Values estimated by a neural network for known or invented materials (not calculations)

## tetragonal Hf₂ZrIr₄Sb₄ (I4̄2m)
ML-r2SCAN meta-GGA results
ZPVE: 26.9 meV/atom

## BeGaAl2GeN5 (Cmc21)
ML-r2SCAN meta-GGA results
ZPVE: 95 meV/atom

## orthorhombic silver fluosilicate (Fmmm)
ML-r²SCAN+rVV10 results
ZPVE: 57.5 meV/atom

## orthorhombic KCrSb₂S₇ (Fmm2)
ML-r2SCAN meta-GGA results
ZPVE: 37.8 meV/atom